Estimated by a model fitted to DFT

ML-estimated hybrid DFT (HSE06) predicts that a Sc-on-Cu substitution neighboring Fe in an interstitial position (Sc_Cu–Feᵢ) in Cu₂O (Pn3̄m) has a complex binding energy (positive means attraction) for Sc_Cu⁺ + Feᵢ⁺ → (Sc_Cu–Feᵢ)²⁺ of -0.11 eV.
surrogate hybrid DFT (HSE06) predicts that a Na-on-La substitution neighboring H in an interstitial position (Na_La–Hᵢ) in hexagonal La₂O₃ (P3̄m1) (remark: shallow levels aren't counted) has a (+/−) defect level above the top of the valence band of 1.02 eV.
estimated hybrid DFT (HSE06) predicts that a P-on-O substitution neighboring a Si-on-In substitution (PO–SiIn) in bixbyite In₂O₃ (Ia3̄) has a complex binding energy (positive means attraction) for P_O⁺ + Si_In⁺ → (P_O–Si_In)²⁺ of 1.2 eV.
estimated hybrid DFT (HSE06) gives a substitutional S dopant neighboring Fe in an interstitial position (S_Si–Feᵢ) in diamond cubic Si (Fd3̄m) a complex binding energy (positive means attraction) for S_Si⁺ + Feᵢ⁰ → (S_Si–Feᵢ)⁺ of 0.73 eV.
surrogate hybrid DFT (HSE06) gives P on Ga's site next to interstitial H in beta-Ga2O3 (C2/m) (remark: shallow levels aren't counted) a (3+/+) defect level below the bottom of the conduction band of 1.14 eV.
estimated DFT (r2SCAN) gives C-vacancy-assisted migration of C-site Be in diamond-cubic C (neutral) a migration barrier of 4.81 eV.
surrogate hybrid DFT (HSE06) gives a B-on-Ga substitution neighboring a W-on-Ga substitution (BGa–WGa) in hexagonal GaN (remark: shallow levels aren't counted) a (2+/+) defect level above the top of the valence band of 1.92 eV.
ML-estimated hybrid DFT (HSE06) gives a F-on-Se substitution neighboring a vacant Se site (FSe–VSe) in 2H-WSe₂ a complex binding energy (positive means attraction) for neutral defects of 0.5 eV.
surrogate hybrid DFT (HSE06) gives a vacant O site neighboring Cr in an interstitial position (Vac_O–Crᵢ) in monoclinic ZrO₂ (P2₁/c) a complex binding energy (positive means attraction) for neutral defects of 1.27 eV.
surrogate hybrid DFT (HSE06) predicts that Cl in an interstitial position neighboring Li in an interstitial position (Clᵢ–Liᵢ) in Ge-I has a complex binding energy (positive means attraction) for Fermi energy at the conduction band edge of 0.46 eV.
estimated hybrid DFT (HSE06) gives a S-on-O substitution neighboring a Ta-on-Hf substitution (SO–TaHf) in polar orthorhombic HfO₂ (Pca2₁) (remark: shallow levels aren't counted) a (5+/3+) defect level above the top of the valence band of 1.28 eV.
ML-predicted hybrid DFT (HSE06) gives Zn on Si's site next to interstitial C in 3C-SiC (F-43m) (remark: shallow levels aren't counted) a (0/−) defect level above the top of the valence band of 2.07 eV.
ML-estimated hybrid DFT (HSE06) predicts that a Si-on-Te substitution neighboring Fe in an interstitial position (Si_Te–Feᵢ) in cubic ZnTe (remark: shallow levels aren't counted) has a (0/−) defect level above the top of the valence band of 0.9 eV.
ML-estimated hybrid DFT (HSE06) gives a Li-on-Ga substitution neighboring Cr in an interstitial position (Li_Ga–Crᵢ) in zinc-blende GaSb a complex binding energy (positive means attraction) for Fermi energy at mid-gap of 0.93 eV.
surrogate hybrid DFT (HSE06) predicts that a F-on-O substitution neighboring K in an interstitial position (F_O–Kᵢ) in low quartz (SiO₂) (remark: shallow levels aren't counted) has a (0/2−) defect level below the bottom of the conduction band of 0.31 eV.
ML-predicted DFT (r2SCAN) predicts that Taᵢ diffusion in tetragonal SnO (+5 charge state) has a migration barrier of 1.48 eV.
ML-estimated hybrid DFT (HSE06) gives a Hf-on-Si substitution neighboring Na in an interstitial position (Hf_Si–Naᵢ) in β-Si₃N₄ (remark: shallow levels aren't counted) a (2−/3−) defect level above the top of the valence band of 5.62 eV.
ML-hybrid DFT (HSE06) predicts that B on In's site next to a vacancy of In in zinc-blende InP (F-43m) (remark: shallow levels aren't counted) has a (+/0) defect level above the top of the valence band of 0.22 eV.
ML-hybrid DFT (HSE06) predicts that an In-on-Zn substitution neighboring a Mg-on-Zn substitution (InZn–MgZn) in B4 ZnO has a complex binding energy (positive means attraction) for neutral defects of -0.01 eV.
surrogate hybrid DFT (HSE06) gives a complex of an Ag-for-Be substitution and an As-for-O substitution in bromellite (beryllia) a complex binding energy (positive means attraction) for Ag_Be⁻ + As_O⁰ → (Ag_Be–As_O)⁻ of 1.01 eV.
ML-hybrid DFT (HSE06) predicts that a W-on-Al substitution neighboring a vacant As site (WAl–VAs) in zinc-blende AlAs (remark: shallow levels aren't counted) has a (2+/+) defect level above the top of the valence band of 0.77 eV.
estimated hybrid DFT (HSE06) gives a Ti-on-B substitution neighboring H in an interstitial position (Ti_B–Hᵢ) in hexagonal BN a complex binding energy (positive means attraction) for neutral defects of 3.4 eV.
ML-hybrid DFT (HSE06) gives Mg on W's site next to Sr on W's site in 2H-WS2 (P63/mmc) (remark: shallow levels aren't counted) a (2−/3−) defect level above the top of the valence band of 1.27 eV.
surrogate hybrid DFT (HSE06) gives a C-on-O substitution neighboring interstitial O (C_O–Oᵢ) in alpha-Al₂O₃ (R3̄c) a complex binding energy (positive means attraction) for C_O⁻ + Oᵢ⁰ → (C_O–Oᵢ)⁻ of 2.2 eV.
ML-hybrid DFT (HSE06) predicts that an I-on-Ge substitution neighboring a P-on-Ge substitution (IGe–PGe) in zinc-blende Si₀.₅Ge₀.₅ (F4̄3m) (an ordered alloy) has a complex binding energy (positive means attraction) for I_Ge⁺ + P_Ge⁺ → (I_Ge–P_Ge)²⁺ of 0.05 eV.
ML-estimated hybrid DFT (HSE06) gives interstitial Cl next to interstitial Li in rutile SnO2 (P42/mnm) (remark: shallow levels aren't counted) a (2+/0) defect level above the top of the valence band of 2.83 eV.
ML-DFT (r2SCAN) gives Siᵢ diffusion in zinc-blende CdTe (+4 charge state) a migration barrier of 1.34 eV.
ML-hybrid DFT (HSE06) predicts that a C-on-N substitution neighboring an I-on-N substitution (CN–IN) in wurtzite AlN (P6₃mc) has a complex binding energy (positive means attraction) for C_N⁻ + I_N²⁺ → (C_N–I_N)⁺ of 1.29 eV.
ML-hybrid DFT (HSE06) predicts that N on O's site next to Sn on Ge's site in alpha-quartz GeO2 (P3121) has a complex binding energy (positive means attraction) for N_O⁰ + Sn_Ge⁰ → (N_O–Sn_Ge)⁰ of 0.06 eV.
estimated hybrid DFT (HSE06) predicts that Mg on Ti's site next to Zn on Sr's site in tetragonal SrTiO3 (I4/mcm) (remark: shallow levels aren't counted) has a (+/0) defect level above the top of the valence band of 0.46 eV.
ML-estimated DFT (r2SCAN) predicts that Ar migration by the interstitial mechanism in YOF (R-3m) (rhombohedral, charge 0) has a migration barrier of 1.46 eV.
ML-predicted hybrid DFT (HSE06) gives Cu on Ce's site next to N on O's site in ceria (CeO2) (Fm-3m) (remark: shallow levels aren't counted) a (+/0) defect level above the top of the valence band of 2 eV.